Estimates, from a fitted model

For each compound: ML-estimated Debye temperature [K]; ML-estimated bulk modulus [GPa]
orthorhombic LaIn₂Ni (Cmcm) is 230, 72
SiLaPd is 240, 106
YbP₄Ru₆ is 380, 219
orthorhombic Na₂CuAs₂ (Cmcm) is 250, 32.1
Nb0.52S0.48 is 450, 173
Nb₀.₄Zr₀.₆C is 720, 246
AgTe2 (Pa-3) is 160, 48.4
PrP₂Pt₂ is 270, 148
Mn₂.₆₆Rh₅Si₀.₁₆B₁.₈₄ is 360, 215
BaNi₂As₁.₉P₀.₁ is 240, 65
ErPPd₁₁ is 260, 165
RbBeSb is 240, 29.7
Ti₅P₂₄ is 500, 81
Hf₂₁Re₂₅ is 280, 221
Cl1.08O0.03Ge0.97 is 160, 12.0
Ti₀.₀₅Tb₀.₉₅ is 170, 41.3